Surrogate-model predictions

compound & method & remark & work of separation [J/m²] \\
\hline
P4/nmm AgLaOS(102) on F-43m InP(100) & surrogate r²SCAN+rVV10 & - & 1.17 \\
I4/mmm Pt2Si(101) on Fm-3m Ag(100) & surrogate r²SCAN+rVV10 & - & 2.29 \\
MnF$_{2}$(100) on top of KMgF$_{3}$(100) & surrogate r²SCAN+rVV10 & - & 0.52 \\
ZrTe$_{2}$(0001) on top of Ti$_{2}$GaN(0001) & surrogate r²SCAN+rVV10 & - & 1.97 \\
Co$_{3}$O$_{4}$(111) on top of Nb$_{2}$O$_{5}$(100) & surrogate r²SCAN+rVV10 & - & 1.51 \\
PtSi(011) on top of InGaN$_{2}$(010) [wurtzite (10-10)] & surrogate r²SCAN+rVV10 & this method failed a lab check: work of separation & 3.44 \\
CuSe$_{2}$(001) on top of TaP(101) & surrogate r²SCAN+rVV10 & - & 2.94 \\
SrHg(110) on top of Ca$_{3}$GeO(121) & surrogate r²SCAN+rVV10 & this method failed a lab check: work of separation & 0.95 \\
Pm-3m KMgF3(100) on I4/mcm KN3(112) & surrogate r²SCAN+rVV10 & - & 0.5 \\
Ag$_{2}$SiO$_{3}$(010) on top of BP(110) & surrogate r²SCAN+rVV10 & - & 1.75 \\
Sc$_{2}$C(0001) on top of PtTe(0001) & surrogate r²SCAN+rVV10 & - & 2.24 \\
Fmmm Rb2P3(001) on I-42d CuAlS2(101) & surrogate r²SCAN+rVV10 & - & 0.42 \\
Fd-3m LuRh2(110) on P3121 Te(10-10) & surrogate r²SCAN+rVV10 & this method failed a lab check: work of separation & 2.69 \\
BaSiN$_{2}$(010) on top of TlF(100) & surrogate r²SCAN+rVV10 & - & 0.35 \\
WB$_{2}$(0001) on top of W$_{2}$C(010) & surrogate r²SCAN+rVV10 & - & 5.88 \\
P-421c Pd4Se(100) on Pm-3m YPt3(110) & surrogate r²SCAN+rVV10 & - & 3.5 \\
KYS$_{2}$(10-14) on top of Bi$_{2}$O$_{2}$Se(103) & surrogate r²SCAN+rVV10 & - & 0.98 \\
TiIr$_{3}$(110) on top of NaInS$_{2}$(10-14) & surrogate r²SCAN+rVV10 & this method failed a lab check: work of separation & 2.06 \\
rhombohedral MoS$_{2}$(0001) on top of SrN$_{6}$(113) & surrogate r²SCAN+rVV10 & - & 0.26 \\
ScAl$_{3}$(111) on top of Cs$_{2}$O(0001) & surrogate r²SCAN+rVV10 & this method failed a lab check: work of separation & 0.51 \\
NiAs(10-10) on top of NaNO$_{3}$(0001) & surrogate r²SCAN+rVV10 & this method failed a lab check: work of separation & 0.22 \\
BiAlO$_{3}$(11-20) on top of Rb$_{2}$PtS$_{2}$(001) & surrogate r²SCAN+rVV10 & - & 0.87 \\
Mo$_{3}$Ge(100) on top of ZrNi$_{3}$(10-11) & surrogate r²SCAN+rVV10 & - & 4.93 \\
Co$_{2}$FeSi(110) on top of Nb$_{4}$O$_{5}$(100) & surrogate r²SCAN+rVV10 & - & 3.78 \\
Au(111)/polar orthorhombic hafnia-structured HfO$_{2}$(210) & surrogate r²SCAN+rVV10 & this method failed a lab check: a work of adhesion's change between two substrates & 0.88 \\
I4/mmm In(001) on P4/mcc TaTe4(110) & surrogate r²SCAN+rVV10 & - & 0.59 \\
I4/mcm CuAl2(101) on Cmcm SrSn(001) & surrogate r²SCAN+rVV10 & - & 1.39 \\
C2/c Cu6Sn5(001) on Fm-3m Th(100) & surrogate r²SCAN+rVV10 & - & 2.61 \\
Pd(100) on top of V$_{3}$Sb(100) & surrogate r²SCAN+rVV10 & - & 4.41 \\
LaZn(111) on top of TaC(100) & surrogate r²SCAN+rVV10 & - & 2.09 \\
HgF$_{2}$(110) on top of orthorhombic SrZrO$_{3}$(010) & surrogate r²SCAN+rVV10 & - & 1.77 \\
Ag(111) on top of V$_{3}$Sn(100) & surrogate r²SCAN+rVV10 & - & 2.29 \\